These calculated values have been blurred a little, so none is exact

Crystal	System	Functional	Remark	Result
hexagonal La<sub>2</sub>O<sub>3</sub>	Ge<sub>La</sub>-N<sub>O</sub> complex	approximate hybrid DFT (HSE06)	Ge_La–N_O(+8) may not be converged; Ge_La–N_O(+6) may not be converged	transition level below conduction band (+8/+6) 5.14 eV
monoclinic Ga<sub>2</sub>O<sub>3</sub>	C<sub>O</sub> center	approximate hybrid DFT (HSE06)	-	transition level below conduction band (+4/0) 2.57 eV